Rough figures, taken from calculations and perturbed at random.

For a system consisting of the GaSb/In0.0625Al0.9375As0.0625P0.1875Sb0.75 interface on a (001) GaSb substrate, the approximate HSE06 with spin–orbit coupling VBO (GaSb − In0.0625Al0.9375As0.0625P0.1875Sb0.75) is about 0.7 eV.
The VBO (Hg0.25Cd0.75Te − CdTe) obtained with approximate HSE06 with spin–orbit coupling for the Cd0.75Hg0.25Te/CdTe interface on a (001) CdTe substrate is about 0.29 eV.
Within approximate HSE06 with spin–orbit coupling, the VBO (In0.4375Ga0.5625As0.5P0.5 − In0.1875Al0.3125Ga0.5As) for In0.4375Ga0.5625As0.5P0.5/In0.1875Al0.3125Ga0.5As on InP(001) comes to -0.09 eV.
Property: VBO (In0.25Ga0.75N − In0.0625Al0.9375N); system: the Ga0.75In0.25N/Al0.9375In0.0625N interface on a (0001) GaN substrate (remark: this method failed a lab check: barrier for holes); approximate HSE06 with spin–orbit coupling value: about 0.73 eV.
